Estimated by a model fitted to DFT

tetragonal Y2Ge2O7(100)/cubic Ge(111) stack; surrogate r²SCAN+rVV10; interface separation energy: 1.29 J/m^2
rhombohedral PtTe(0001)/hexagonal NiSb(10-10) stack; surrogate r²SCAN+rVV10; interface separation energy: 0.58 J/m^2
cubic Co2MnGa(110)/body-centered cubic V(110) stack; surrogate r²SCAN+rVV10; interface separation energy: 5.3 J/m^2
Al3Sc(111) on LiGaO2(100) (β-NaFeO2 structure); surrogate r²SCAN+rVV10 (remark: this method failed a lab check: a work of adhesion's change between two substrates); work of interfacial separation per unit area: 2.36 J/m^2
Zr(0001)/LaInO3(100); surrogate r²SCAN+rVV10 (remark: this method failed a lab check: a work of adhesion's change between two substrates); work of interfacial separation per unit area: 3.48 J/m^2
tetragonal Ba3In2O6(001)/orthorhombic BaNb2O6(010) stack; surrogate r²SCAN+rVV10; interface separation energy: 0.52 J/m^2
Pm-3m MgAg(100) on P-3m1 Pr2O2S(01-11); surrogate r²SCAN+rVV10 (remark: this method failed a lab check: work of separation); interface separation energy: 0.79 J/m^2
face-centered cubic Rh(100)/monoclinic Sr2Ru3O10(100) stack; surrogate r²SCAN+rVV10; interface separation energy: 1.97 J/m^2
D019 Ti3Al(10-10)/cubic CaS(100) stack; surrogate r²SCAN+rVV10 (remark: this method failed a lab check: work of separation); interface separation energy: 1.21 J/m^2
tetragonal Nb5Te4(110)/face-centered cubic Au(110) stack; surrogate r²SCAN+rVV10; interface separation energy: 1.3 J/m^2
hexagonal Sr(0001)/cubic MgS(100) stack; surrogate r²SCAN+rVV10 (remark: this method failed a lab check: work of separation); interface separation energy: 0.75 J/m^2
Ni(111)/SnO2-ended BaSnO3(001); surrogate r²SCAN+rVV10 (remark: this method failed a lab check: a work of adhesion's change between two substrates); work of interfacial separation per unit area: 2.02 J/m^2